Compound	Symmetry	Method	Remark	Result
Ca4PbO5	I4, No. 79	ML-r2SCAN and r2SCAN+rVV10	-	highest polar longitudinal optical phonon frequency 547 cm-1
Hf2SbNiRh2Al3	Amm2, No. 38	ML-DFT (r2SCAN)	-	reflectivity for light of wavelength 633 nm 52.2 %
Sr2Al5Mo2Ir13	P4/mmm, No. 123	ML-DFT (r2SCAN)	-	resistivity–mean free path product along the best axis 13.7 ×10⁻¹⁶ Ω m²
Sr(001) on LaAlO3(10−14) (rhombohedral perovskite structure)	-	ML-r2SCAN+rVV10	this method failed a lab check	contact angle θ 0 degrees
Sr2RuIrAl4	Amm2, No. 38	ML-DFT (r2SCAN)	-	imaginary part of the dielectric constant due to interband transitions at 5 eV 4.89
Sr3FeSn	P4mm, No. 99	ML-DFT (r2SCAN)	-	formation enthalpy with spin-orbit coupling -0.22 eV/atom
K3Li3Fe2F12	Ia-3d	ML-r2SCAN+U shifted to the HSE06 gap	-	V_d 59.9
Sr2In5CuNi3	P1	ML-DFT (r2SCAN)	-	free-carrier plasma energy without interband screening 4.04 eV